# Properties predicted by machine learning for possibly hypothetical materials (not calculations)

At the ML-r²SCAN with hybrid band edges level, amorphous Hf0.7Sc0.3O1.59N0.18 on InGaAs2 (remark: a learned potential made the glass; this method failed a lab check) shows a conduction band offset ΔE_c (positive if lower in InGaAs2) of 2.62 eV.
At the ML-r²SCAN with hybrid band edges level, the a-NbO1.52N0.65/1L MoTe2 interface (remark: a learned potential made the glass; this method failed a lab check) shows a conduction band offset ΔE_c (positive if lower in MoTe2) of -0.42 eV.
At the ML-r²SCAN with hybrid band edges level, the a-Si0.6Ba0.4O1.6/Ge7Sn interface (remark: a learned potential made the glass; this method failed a lab check) shows a conduction band offset ΔE_c (positive if lower in Ge7Sn) of 3.60 eV.
According to ML-r²SCAN with hybrid band edges, the a-Hf0.8Ga0.2O1.16N0.5/1L WS2 interface (remark: a learned potential made the glass; this method failed a lab check) has a conduction band offset ΔE_c (positive if lower in WS2) of 1.43 eV.
According to ML-r²SCAN with hybrid band edges, amorphous Sc2Ca2O5 on Si (remark: a learned potential made the glass; this method failed a lab check) has a conduction band offset ΔE_c (positive if lower in Si) of 1.57 eV.
At the ML-r²SCAN with hybrid band edges level, the a-Ti0.8Si0.2O2/InSb interface (remark: a learned potential made the glass; this method failed a lab check) shows a conduction band offset ΔE_c (positive if lower in InSb) of 2.04 eV.
According to ML-r²SCAN with hybrid band edges, the a-Zr0.9Sc0.1O1.95/GaN interface (remark: a learned potential made the glass; this method failed a lab check) has a conduction band offset ΔE_c (positive if lower in GaN) of 1.35 eV.
At the ML-r²SCAN with hybrid band edges level, the a-La0.9Hf0.1O0.94N0.4/GaN interface (remark: a learned potential made the glass; this method failed a lab check) shows a conduction band offset ΔE_c (positive if lower in GaN) of 0.73 eV.